# Learned estimates of DFT results for real and hypothetical materials

GaMo2O6 (100) (P4_2/mnm)
functional: ML-r2SCAN+rVV10
ionization potential (IP): 6.14 eV